Surrogate-model predictions

| Formula | Method | Remark | Work of separation [J m⁻²] |
|---|---|---|---|
| tetragonal NbP (001) on an orthorhombic ScGe (111) substrate | ML-estimated r2SCAN+rVV10 | - | 3.35 |
| cubic YMg (110) on a rutile CoF2 (100) substrate | ML-estimated r2SCAN+rVV10 | this method failed a lab check: work of separation | 2.83 |
| body-centered tetragonal In (101) on a rhombohedral KErTe2 (10-11) substrate | ML-estimated r2SCAN+rVV10 | this method failed a lab check: work of separation | 0.38 |
| hexagonal Zn (0001) on a rhombohedral Sb (0001) substrate | ML-estimated r2SCAN+rVV10 | - | 0.55 |
| hexagonal Ti (10-10) on a cubic CoAl (110) substrate | ML-estimated r2SCAN+rVV10 | - | 4.55 |
| L12 VIr3 (100) on a cubic LaMg2 (100) substrate | ML-estimated r2SCAN+rVV10 | - | 3.96 |
| cubic Laves phase NdPt2 (100) on a tetragonal V8N (110) substrate | ML-estimated r2SCAN+rVV10 | - | 4.15 |
| R-3c GaF3(0001) on Pnna SnWO4(010) | ML-estimated r2SCAN+rVV10 | - | 0.84 |
| tetragonal AlInP2 (001) [zincblende (100)] on a tetragonal KN3 (112) substrate | ML-estimated r2SCAN+rVV10 | - | 0.54 |
| Pm-3n V3Si(100) on Fm-3m TiN(100) | ML-estimated r2SCAN+rVV10 | - | 2.7 |
| orthorhombic ZrGe2 (010) on a tetragonal MnIr (101) substrate | ML-estimated r2SCAN+rVV10 | - | 3.53 |
| hexagonal BaAgSb (0001) on an ilmenite-type CaSnO3 (0001) substrate | ML-estimated r2SCAN+rVV10 | - | 0.99 |
| cubic CoSi (100) on a defect chalcopyrite ZnIn2Te4 (100) substrate | ML-estimated r2SCAN+rVV10 | this method failed a lab check: work of separation | 0.96 |
| cubic Ir (110) on a cubic Si (100) substrate | ML-estimated r2SCAN+rVV10 | this method failed a lab check: work of separation | 4.98 |
| cubic CaSe (100) on a tetragonal SrS2 (112) substrate | ML-estimated r2SCAN+rVV10 | - | 0.53 |
| cubic GaAs (110) on a cubic Rb2TeCl6 (110) substrate | ML-estimated r2SCAN+rVV10 | - | 0.6 |
| Li (110) coating on BaWO4 (101) | ML-estimated r2SCAN+rVV10 | this method failed a lab check: a work of adhesion's change between two substrates | 0.72 |
| Fm-3m Fe3Si(110) on Pnma FeB(210) | ML-estimated r2SCAN+rVV10 | - | 4.24 |
| Pm-3m CuAu3(100) on Fd-3m MgCu2(100) | ML-estimated r2SCAN+rVV10 | - | 3.12 |
| cubic YH2 (111) on an orthorhombic Mo2C (101) substrate | ML-estimated r2SCAN+rVV10 | - | 2.73 |
| rhombohedral Al2O3 (0001) on a cubic KMgF3 (110) substrate | ML-estimated r2SCAN+rVV10 | - | 1.33 |
| Chevrel-phase Mo3Te4 (10-11) on a cubic V3Sn (100) substrate | ML-estimated r2SCAN+rVV10 | - | 2.15 |
| η′-Cu6Sn5 (100) on a tetragonal Nb5Se4 (100) substrate | ML-estimated r2SCAN+rVV10 | - | 0.83 |
| D88 Ti5Si3 (0001) on a hexagonal Tc (0001) substrate | ML-estimated r2SCAN+rVV10 | - | 4.95 |